Rough figures, taken from calculations and perturbed at random.

Density functional theory with approximate r2SCAN+rVV10 with HSE06 band edges puts the hole barrier from AgCd2GaS4 into LiI for Pmn21 AgCd2GaS4(100) on Fm-3m LiI(100) at about 1.1 eV.
Here the hole barrier from WSe2 into InI for WSe2 (0001) [P63/mmc] grown on InI (010) [Cmcm] is given by approximate r2SCAN+rVV10 with HSE06 band edges as -1.0 eV.
In the case of AlInP2 (112) [P-4m2] [zincblende (110)] grown on Cu3VSe4 (110) [P-43m], the hole barrier from AlInP2 into Cu3VSe4 from approximate r2SCAN+rVV10 with HSE06 band edges is -0.1 eV.
For BaSb2O6 (11-20) [P-31m] grown on AlInAs2 (001) [P-4m2] [zincblende (100)], the hole barrier from BaSb2O6 into AlInAs2 at the approximate r2SCAN+rVV10 with HSE06 band edges level of theory is -3.87 eV.
If you need the hole barrier from YOF into YPO4 for YOF (0001) [R-3m] grown on YPO4 (110) [I41/amd], approximate r2SCAN+rVV10 with HSE06 band edges gives 0.4 eV.
The approximate r2SCAN+rVV10 with HSE06 band edges data give the hole barrier from PbSe into CaMg2As2 for PbSe (111) [Fm-3m] grown on CaMg2As2 (0001) [P-3m1] as -0.39 eV.
We report the approximate r2SCAN+rVV10 with HSE06 band edges hole barrier from BeS into Bi2O2Se for BeS (110) [F-43m] grown on Bi2O2Se (103) [I4/mmm] as about -0.27 eV.
Going by approximate r2SCAN+rVV10 with HSE06 band edges, the hole barrier from CdS into ZnRh2O4 for F-43m CdS(110) on Fd-3m ZnRh2O4(110) should be about -0.30 eV.
With exchange and correlation described by approximate r2SCAN+rVV10 with HSE06 band edges, the hole barrier from SrSiO3 into ZnTe for C2/c SrSiO3(11-1) on F-43m ZnTe(110) is -4.04 eV.
Next is Pca21 HfO2(100) on P2/c ScTaO4(010), where approximate r2SCAN+rVV10 with HSE06 band edges puts the hole barrier from HfO2 into ScTaO4 at about 0.3 eV.
For a system consisting of Pna21 BiInO3(100) on F-43m CdTe(110), the approximate r2SCAN+rVV10 with HSE06 band edges hole barrier from BiInO3 into CdTe is about -1.97 eV.
The approximate r2SCAN+rVV10 with HSE06 band edges number for the hole barrier from Ba3P2O8 into AlGaAs2 of Ba3P2O8 (0001) [R-3m] grown on AlGaAs2 (100) [P-4m2] [zincblende (110)] is about -0.6 eV.
For P-3m1 PtS2(0001) on P-3m1 Li2CeN2(0001), the hole barrier from PtS2 into Li2CeN2 at the approximate r2SCAN+rVV10 with HSE06 band edges level of theory is about -0.8 eV.
Result for CdZnTe2 (112) [P-4m2] [zincblende (110)] grown on MgI2 (0001) [P-3m1], approximate r2SCAN+rVV10 with HSE06 band edges level, hole barrier from CdZnTe2 into MgI2: about 1.29 eV.
The approximate r2SCAN+rVV10 with HSE06 band edges functional places the hole barrier from Ba2ZnAs2 into AlInP2 for Ba2ZnAs2 (010) [Ibam] grown on AlInP2 (100) [P-4m2] [zincblende (110)] at about 0.53 eV.
Using approximate r2SCAN+rVV10 with HSE06 band edges, we find that the hole barrier from Y2GeO5 into YOF for Y2GeO5 (20-1) [C2/c] grown on YOF (0001) [R-3m] is 0.4 eV.
Going by approximate r2SCAN+rVV10 with HSE06 band edges, the hole barrier from PbTiO3 into Sr3P4 for Pm-3m PbTiO3(110) on Fdd2 Sr3P4(010) should be -2.8 eV.
At the approximate r2SCAN+rVV10 with HSE06 band edges level, the hole barrier from CaSb2O6 into SiC for CaSb2O6 (10-12) [P-31m] grown on 4H SiC (11-20) is about -4.1 eV.
